Surrogate-model predictions

| Compound | Theory | Remark | Work of separation W<sub>sep</sub> [J/m²] |
|---|---|---|---|
| Ti<sub>2</sub>GaC (10-10)/ZnCl<sub>2</sub> (010) junction | ML-r2SCAN+rVV10 | this method failed a lab check: work of separation | 0.93 |
| Ir<sub>2</sub>Si (001)/In (001) junction | ML-r2SCAN+rVV10 | - | 2.58 |
| Pt<sub>3</sub>Ge<sub>2</sub> (100)/Ti<sub>4</sub>O<sub>5</sub> (101) junction | ML-r2SCAN+rVV10 | - | 3.91 |
| P63/mmc YCuO2(10-10) on R-3m MgAl2Se4(0001) | ML-r2SCAN+rVV10 | - | 0.34 |
| Fm-3m Fe3Si(110) on Pbca PdSe2(001) | ML-r2SCAN+rVV10 | this method failed a lab check: work of separation | 1.86 |
| I4/mcm Ta2Ni(110) on P-62m CaAgP(10-10) | ML-r2SCAN+rVV10 | this method failed a lab check: work of separation | 3.1 |
| Pt<sub>2</sub>Si (101)/Ni<sub>2</sub>Si (001) junction | ML-r2SCAN+rVV10 | - | 3.24 |
| ScVO<sub>4</sub> (100)/SrO<sub>2</sub> (001) junction | ML-r2SCAN+rVV10 | - | 0.44 |